Estimated by a model fitted to DFT

ML-predicted r2SCAN+rVV10 predicts that P42/mnm IrO2(100) on P42/mnm TiO2(110) (remark: this method failed a lab check: work of separation) has a work of separation of 0.7 J/m².
ML-predicted r2SCAN+rVV10 gives P-6m2 TaN(10-11) on P-3m1 CaZn2As2(0001) (remark: this method failed a lab check: work of separation) a work of separation of 2.4 J/m².
ML-predicted r2SCAN+rVV10 predicts that an YSb(100)/ZnF2(100) stack (remark: this method failed a lab check: work of separation) has a work of separation of 0.8 J/m².
ML-predicted r2SCAN+rVV10 gives a ScPt(111)/NdMg2(111) stack a work of separation of 2.7 J/m².
ML-predicted r2SCAN+rVV10 predicts that the B-terminated Mo2B(001)–Rh(111) interface (remark: this method has passed no lab check, and failed one on pairs that react) has a work of separation of 5 J/m².
ML-predicted r2SCAN+rVV10 gives a Ti(10-10)/VIr3(110) stack a work of separation of 6.5 J/m².
ML-predicted r2SCAN+rVV10 predicts that a PtTe(0001)/SrSn(010) stack has a work of separation of 1 J/m².
ML-predicted r2SCAN+rVV10 predicts that a Co2FeAl(100)/ZrAl3(001) stack has a work of separation of 5.6 J/m².
ML-predicted r2SCAN+rVV10 gives P-3m1 Sb2Te(0001) on Fd-3m Co3O4(111) (remark: this method failed a lab check: work of separation) a work of separation of 1.1 J/m².
ML-predicted r2SCAN+rVV10 gives a TiN(100)/FePt(001) stack a work of separation of 2.7 J/m².
ML-predicted r2SCAN+rVV10 predicts that Fm-3m ErAs(100) on Pm-3m SrTiO3(100) (remark: this method failed a lab check: work of separation) has a work of separation of 2.1 J/m².
ML-predicted r2SCAN+rVV10 gives Pnma Nb2C(100) on R-3m SmSI(0001) (remark: this method failed a lab check: work of separation) a work of separation of 1 J/m².